Wherever a method is named below, the value is a machine-learned estimate of what it would give, not a calculation or measurement. Some random noise has been added.

We report the ML-hybrid DFT (HSE06) Eb for neutral pair from neutral constituents (positive if bound) for Zr at a substitutional site adjacent to a Co interstitial (Zr_{Ge}–Coᵢ) in diamond-cubic germanium (Fd3̄m) as about 1.5 eV.
The value we adopt for the ML-hybrid DFT (HSE06) binding energy (neutral defects, positive = bound) of Zn at an interstitial site complexed with substitutional Li (Zn_i–Li_Ge) in α-Ge is 2.0 eV.
With the ML-hybrid DFT (HSE06) functional, the complex binding energy for neutral defects (isolated defects minus complex) for Si on O's site next to Te on O's site in wurtzite BeO (P63mc) works out to 1.41 eV.
When an antimony–oxygen defect pair (Sb_La–O_i) in A-La2O3 is treated with ML-hybrid DFT (HSE06), the Eb (positive means attraction) for neutral defects is 3.1 eV.
As for an extra tantalum atom between lattice sites bound to a vacancy with two Sn on neighbouring lattice sites in α-Ge, the neutral-interstitial binding energy with ML-hybrid DFT (HSE06) comes out at 2.16 eV.
For an extra copper atom between lattice sites at an interface site in the a-Y2O3/Si (100) stack (remark: an idealized interface; a learned potential made the glass), the energy of segregation (dopant at the optimal interface site minus dopant in the semiconductor) expected from ML-DFT (r2SCAN) is about 0.05 eV.
